Q: What does ML-r2SCAN+rVV10 with HSE06 band edges give for an orthorhombic Rb2S3(010)/orthorhombic LiB3O5(210) stack?
A: The valence band offset of the film with respect to the substrate is 3.92 eV.